Calculated results with some random noise added

HfO2 (Pca21), complex of La on the Hf sublattice and one Al atom in place of a host Hf atom at nearest-neighbour separation by approximate HSE06 (remark: the host may rearrange around Al_Hf–La_Hf(0)) => neutral-state association energy 1.67 eV